Y2ZrGeSe6 (P2/c) was studied in ML-r²SCAN and r²SCAN+rVV10, where its static dielectric constant equals 33.5.

Within ML-r²SCAN and r²SCAN+rVV10, monoclinic Pu2S18ScSn3 (Pm, no. 6) is found to have a static dielectric constant of 11.3.

Within ML-r²SCAN, tetragonal B2Ba2CaGe4O14 (I-42m, no. 121) is found to have a static dielectric constant of 8.7.

hexagonal GaLa3MnS7 (P63, no. 173) was studied in ML-r²SCAN and HSE06, where its static dielectric constant equals 17.5.

Within ML-HSEsol, monoclinic AsBr2IZn3 (Pm, no. 6) is found to have a static dielectric constant of 7.8.

trigonal F6S2SnZn3 (P-3m1, no. 164) was studied in ML-r²SCAN+U and HSE06, where its static dielectric constant equals 8.6.

Within ML-r²SCANh, cubic Bi12Se20Ti (I23, no. 197) is found to have a static dielectric constant of 55.7.

hexagonal KScTe2 (P63/mmc, no. 194) was studied in ML-r²SCAN, where its static dielectric constant equals 13.6.

Within ML-r²SCAN+U, with HSE06's ε∞, monoclinic F6HfLiRb2 (P21/c, no. 14) is found to have a static dielectric constant of 8.5.

Within ML-r²SCAN, rhombohedral BaN2Sn (R-3m, no. 166) is found to have a static dielectric constant of 47.1.

triclinic O23Sc2Si8Sr4 (P1, no. 1) was studied in ML-r²SCAN, where its static dielectric constant equals 8.8.

trigonal BaGeHIn (P3m1, no. 156) was studied in ML-r²SCAN, where its static dielectric constant equals 22.0.